Machine-learning estimates, not calculations

| Formula | Functional | Remark | Work of separation W_sep [J m⁻²] |
|---|---|---|---|
| ScAl3(111) [Pm-3m]/Sn(101) [I4_1/amd] | ML-r2SCAN+rVV10 | - | 1.66 |
| I4/mcm Hf2Si(211) on P-62m CaAgP(10-10) | ML-r2SCAN+rVV10 | this method failed a lab check: work of separation | 2.74 |
| ThNi2(0001) [P6/mmm]/Bi2O2S(021) [Pnnm] | ML-r2SCAN+rVV10 | this method failed a lab check: work of separation | 3.27 |
| YB2(11-20) [P6/mmm]/Y2BiO2(001) [I4/mmm] | ML-r2SCAN+rVV10 | - | 2.29 |
| Hf(10-11) [P6_3/mmc]/Al(111) [Fm-3m] | ML-r2SCAN+rVV10 | - | 3.12 |
| La2BiO2(101) [I4/mmm]/ZrO2(111) [Fm-3m] | ML-r2SCAN+rVV10 | this method failed a lab check: work of separation | 1.06 |
| Fm-3m Ir(111) on I41/amd YSi2(001) | ML-r2SCAN+rVV10 | - | 4.48 |
| Ni(111)/V2C(111) | ML-r2SCAN+rVV10 | this method has passed no lab check, and failed one on pairs that react | 3.93 |
| RuAl(100) [Pm-3m]/SiSe2(010) [Ibam] | ML-r2SCAN+rVV10 | this method failed a lab check: work of separation | 3.67 |
| Mn2Au(103) [I4/mmm]/CrN(100) [Fm-3m] | ML-r2SCAN+rVV10 | this method failed a lab check: work of separation | 1.96 |
| C2/m Ni3Sn4(001) on Fm-3m TbAs(100) | ML-r2SCAN+rVV10 | - | 1.33 |
| AuZn(110) [Pm-3m]/MoTe2(001) [P2_1/m] | ML-r2SCAN+rVV10 | - | 0.65 |
| BaAg5(0001) [P6/mmm]/NaNO3(0001) [R-3c] | ML-r2SCAN+rVV10 | this method failed a lab check: work of separation | 0.67 |
| Li(110)/Li3PO4(110) | ML-r2SCAN+rVV10 | this method failed a lab check: a work of adhesion's change between two substrates | 0.72 |
| Fd-3m HfW2(110) on I-42m Cu2ZnGeS4(110) | ML-r2SCAN+rVV10 | this method failed a lab check: work of separation | 3.01 |
| P-6m2 LiPd(10-10) on I4/mmm Gd2BiO2(001) | ML-r2SCAN+rVV10 | - | 2.69 |